{"compound": "Pt2W2S6O", "space_group": "P63mc", "method": "ML-r2SCAN", "formation enthalpy [eV/atom]": -0.76}
{"compound": "Cr3TiNbBeB9", "space_group": "P3m1, #156", "method": "ML-r2SCAN", "formation enthalpy [eV/atom]": -0.58}
{"compound": "NbPt4", "space_group": "P4/mmm", "method": "ML-r2SCAN", "formation enthalpy [eV/atom]": -0.56}
{"compound": "Ni5GaO2", "space_group": "Immm, #71", "method": "ML-r2SCAN", "formation enthalpy [eV/atom]": -0.54}
{"compound": "Ca4SnPbS8", "space_group": "Pbam, #55", "method": "ML-HSE06", "formation enthalpy [eV/atom]": -1.40}
{"compound": "Lu4Bi2W3O18", "space_group": "P-62m, #189", "method": "ML-r2SCAN", "formation enthalpy [eV/atom]": -2.75}
{"compound": "Zn5Cr3Ni10Rh2", "space_group": "P2_12_12_1, #19", "method": "ML-r2SCAN", "formation enthalpy [eV/atom]": -0.12}
{"compound": "Re3Ni13", "space_group": "Amm2", "method": "ML-r2SCAN", "formation enthalpy [eV/atom]": 0.03}
{"compound": "V8Si6H7I8F21", "space_group": "P1", "method": "ML-r2SCAN", "formation enthalpy [eV/atom]": -2.01}
{"compound": "MgGa2SeS3", "space_group": "P1, #1", "method": "ML-r2SCAN", "formation enthalpy [eV/atom]": -1.04}
{"compound": "VFe3PdN2", "space_group": "I-42m, #121", "method": "ML-r2SCAN", "formation enthalpy [eV/atom]": -0.37}
{"compound": "GeNb2Co9", "space_group": "R-3m, #166", "method": "ML-r2SCAN", "formation enthalpy [eV/atom]": 0.00}
{"compound": "Sr2Eu4As2P", "space_group": "C2/m, #12", "method": "ML-r2SCAN", "formation enthalpy [eV/atom]": -1.16}
{"compound": "Sc6Cd2N", "space_group": "Fm-3m, #225", "method": "ML-r2SCAN", "formation enthalpy [eV/atom]": -0.68}
{"compound": "Sr2Zn4GeP3", "space_group": "P-4m2", "method": "ML-r2SCAN", "formation enthalpy [eV/atom]": -0.62}
{"compound": "NbMo7Ge4Si12", "space_group": "I4/mmm", "method": "ML-r2SCAN", "formation enthalpy [eV/atom]": -0.37}
{"compound": "Ca3Mg6GaCu11Au4", "space_group": "R3, #146", "method": "ML-r2SCAN", "formation enthalpy [eV/atom]": -0.26}
{"compound": "Ba2YMoO6", "space_group": "P-1, #2", "method": "ML-r2SCAN+U", "formation enthalpy [eV/atom]": -3.10}
{"compound": "SeO", "space_group": "P1, #1", "method": "ML-r2SCAN+rVV10", "formation enthalpy [eV/atom]": -0.47}
{"compound": "Sc2CoP", "space_group": "P2_1/m, #11", "method": "ML-r2SCAN", "formation enthalpy [eV/atom]": -0.93}
{"compound": "LiScSiTe4", "space_group": "P2_1, #4", "method": "ML-r2SCAN+rVV10", "formation enthalpy [eV/atom]": -0.81}
{"compound": "ZnSnAsP", "space_group": "R3m", "method": "ML-r2SCAN", "formation enthalpy [eV/atom]": -0.20}
{"compound": "Li2Cr4O8I3Br7", "space_group": "P-1, #2", "method": "ML-r2SCAN", "formation enthalpy [eV/atom]": -1.30}
{"compound": "Mn2Sb2Te5", "space_group": "R-3m, #166", "method": "ML-HSEsol", "formation enthalpy [eV/atom]": -0.32}